Estimates for ideal, clean interfaces

Q: What does ML-r2SCAN+rVV10 give for Al (110) [Fm-3m] on Ge (100) [Fd-3m] (remark: this method failed a lab check: work of separation)?
A: The work of separation is 2.14 J/m².

Task: estimate the ML-r2SCAN+rVV10 result for Ru (0001) [P6<sub>3</sub>/mmc] on Hf<sub>2</sub>Ge (112) [I4/mcm].
Answer: work of separation 4.43 J/m²

Task: estimate the ML-r2SCAN+rVV10 result for ScS (100) [Fm-3m] on Ti<sub>3</sub>O (10-11) [P-31c].
Answer: work of separation 1.76 J/m²

Q: What does ML-r2SCAN+rVV10 give for TiRe (110) [Pm-3m] on Bi (01-15) [R-3m]?
A: The work of separation is 2.61 J/m².

Q: What does ML-r2SCAN+rVV10 give for Ca (111)/4H-type SiC (10−10) (remark: this method failed its lab check)?
A: The work of separation is 2.84 J/m².

Task: estimate the ML-r2SCAN+rVV10 result for Os (0001)/AlPO<sub>4</sub> (10−12) (remark: this method failed a lab check: a work of adhesion's change between two substrates).
Answer: work of separation 1.03 J/m²

Q: What does ML-r2SCAN+rVV10 give for SmRh (110) [Pm-3m] on SrPd<sub>5</sub> (0001) [P6/mmm]?
A: The work of separation is 3.58 J/m².

Q: What does ML-r2SCAN+rVV10 give for Ir (111)/N-terminated tungsten carbide-type TaN (0001) (remark: this method has passed no lab check, and failed one on pairs that react)?
A: The work of separation is 2.52 J/m².

Q: What does ML-r2SCAN+rVV10 give for YNi<sub>2</sub> (100) [Fd-3m] on Zn<sub>3</sub>P<sub>2</sub> (001) [P4<sub>2</sub>/nmc] (remark: this method failed a lab check: work of separation)?
A: The work of separation is 2.54 J/m².

Task: estimate the ML-r2SCAN+rVV10 result for NiSb (0001) [P6<sub>3</sub>/mmc] on Zr<sub>5</sub>Ge<sub>3</sub> (0001) [P6<sub>3</sub>/mcm].
Answer: work of separation 3.02 J/m²

Q: What does ML-r2SCAN+rVV10 give for P4132 Ta3Al2C(100) on Pnna GeAsSe(001) (remark: this method failed a lab check: work of separation)?
A: The work of separation is 1.77 J/m².

Q: What does ML-r2SCAN+rVV10 give for Fm-3m Al(110) on P42/mnm SnO2(110) (remark: this method failed a lab check: work of separation)?
A: The work of separation is 2.09 J/m².

Q: What does ML-r2SCAN+rVV10 give for Nb<sub>3</sub>Au (100) [Pm-3n] on PtP<sub>2</sub> (100) [Pa-3] (remark: this method failed a lab check: work of separation)?
A: The work of separation is 3.27 J/m².

Q: What does ML-r2SCAN+rVV10 give for LaNi<sub>2</sub> (110) [Fd-3m] on ZrSi<sub>2</sub> (001) [Cmcm]?
A: The work of separation is 3.08 J/m².

Task: estimate the ML-r2SCAN+rVV10 result for Fm-3m Rb2Se(111) on R-3m YOF(0001).
Answer: work of separation 0.17 J/m²

Q: What does ML-r2SCAN+rVV10 give for R-3c LaCuO3(10-14) on Pnma Ca3AsN(100) (remark: this method failed a lab check: work of separation)?
A: The work of separation is 1.62 J/m².

Q: What does ML-r2SCAN+rVV10 give for Pt (110) [Fm-3m] on Nb<sub>5</sub>Si<sub>3</sub> (110) [I4/mcm]?
A: The work of separation is 5.49 J/m².

Task: estimate the ML-r2SCAN+rVV10 result for Pt<sub>2</sub>Si (100) [I4/mmm] on V (110) [Im-3m].
Answer: work of separation 4.78 J/m²

Task: estimate the ML-r2SCAN+rVV10 result for Tb (10-11) [P6<sub>3</sub>/mmc] on TaB<sub>2</sub> (10-12) [P6/mmm].
Answer: work of separation 3.86 J/m²

Task: estimate the ML-r2SCAN+rVV10 result for NiSi (001) [Pnma] on Sr<sub>3</sub>As<sub>4</sub> (010) [Fdd2] (remark: this method failed a lab check: work of separation).
Answer: work of separation 1.28 J/m²

Task: estimate the ML-r2SCAN+rVV10 result for LiZn (100) [Fd-3m] on CoPt (001) [P4/mmm].
Answer: work of separation 3.28 J/m²

Task: estimate the ML-r2SCAN+rVV10 result for ThN (100) [Fm-3m] on Li<sub>2</sub>ZrF<sub>6</sub> (10-11) [P-31m] (remark: this method failed a lab check: work of separation).
Answer: work of separation 0.86 J/m²

Q: What does ML-r2SCAN+rVV10 give for YRh<sub>2</sub> (111) [Fd-3m] on CrB<sub>4</sub> (001) [Pnnm]?
A: The work of separation is 3.89 J/m².

Q: What does ML-r2SCAN+rVV10 give for La (0001) [P6<sub>3</sub>/mmc] on Hf<sub>5</sub>Si<sub>3</sub> (0001) [P6<sub>3</sub>/mcm]?
A: The work of separation is 2.65 J/m².

Task: estimate the ML-r2SCAN+rVV10 result for BaPd (010) [Cmcm] on YIr<sub>2</sub> (111) [Fd-3m].
Answer: work of separation 2.1 J/m²

Task: estimate the ML-r2SCAN+rVV10 result for ZrRh<sub>3</sub> (110) [Pm-3m] on LaZn (100) [Pm-3m].
Answer: work of separation 4.33 J/m²

Task: estimate the ML-r2SCAN+rVV10 result for SrMg<sub>2</sub>Bi<sub>2</sub> (0001) [P-3m1] on Sr<sub>3</sub>V<sub>2</sub>O<sub>8</sub> (0001) [R-3m].
Answer: work of separation 0.83 J/m²

Task: estimate the ML-r2SCAN+rVV10 result for Co<sub>2</sub>FeSi (111) [Fm-3m] on YAg (111) [Pm-3m].
Answer: work of separation 3.86 J/m²

Q: What does ML-r2SCAN+rVV10 give for Zr<sub>5</sub>Te<sub>4</sub> (100) [I4/m] on PdSb<sub>2</sub> (110) [Pa-3]?
A: The work of separation is 1.33 J/m².

Q: What does ML-r2SCAN+rVV10 give for LaSb (100) [Fm-3m] on LuPd (110) [Pm-3m]?
A: The work of separation is 1.51 J/m².

Q: What does ML-r2SCAN+rVV10 give for SrPd<sub>5</sub> (0001) [P6/mmm] on CuNbO<sub>3</sub> (021) [C2/m] (remark: this method failed a lab check: work of separation)?
A: The work of separation is 1.46 J/m².

Q: What does ML-r2SCAN+rVV10 give for ErSb (100) [Fm-3m] on CuAl<sub>2</sub> (110) [I4/mcm]?
A: The work of separation is 1.37 J/m².